Machine-learning estimates, not calculations

ML-estimated r2SCAN+rVV10 predicts that the brookite-type TiO2(110)–Pd(111) interface (remark: this method failed a lab check: a work of adhesion's change between two substrates) has a work of separation W_sep of 1.02 J m⁻².

ML-estimated r2SCAN+rVV10 predicts that hexagonal SrPd5(11-21) with an orthorhombic Ti3B4(001) overlayer has a work of separation W_sep of 3.99 J m⁻².

ML-estimated r2SCAN+rVV10 gives zircon-type HfSiO4(100) with an orthorhombic ScGe(010) overlayer (remark: this method failed a lab check: work of separation) a work of separation W_sep of 1.01 J m⁻².

ML-estimated r2SCAN+rVV10 gives cubic Hg3S2Cl2(100) with a cubic YSb(100) overlayer (remark: this method failed a lab check: work of separation) a work of separation W_sep of 1.44 J m⁻².